ML estimates for real and hypothetical materials

We ran ML-r²SCAN on Sn₂Cs₃BrO₇ [Imma, orthorhombic] and found that its optical dielectric constant is 3.14.
We ran ML-r2SCAN+rVV10 on the (001) surface of Ba2MoF2 [I4/mmm] and found that its work function is 1.83 eV.
When amorphous Si–Mg–Al–O (25.3 at.% Si, 8.4 at.% Mg, 2.9 at.% Al and 63.4 at.% O) is calculated with ML-r²SCAN (remark: a learned potential made the glass), the estimated energy gap including band tails is 4.46 eV.
When the interface between Ir (001) and CaO (110) is calculated with ML-r2SCAN+rVV10 with HSE06 band edges, the ΦBn is 2.49 eV.